Machine-learning estimates, not calculations

Q: What does ML-estimated HSE give for As on Al's site next to Hf on Al's site in alpha-Al2O3 [R-3c] (remark: shallow levels aren't counted)?
A: The (1+/1-) CTL above the VBM is 5.29 eV.

Task: estimate the surrogate HSE result for the hafnium–magnesium complex (Hf_Sn–Mg_Sn) in rutile tin dioxide [P4_2/mnm] (remark: shallow levels aren't counted).
Answer: (1+/0) CTL above the VBM 0.44 eV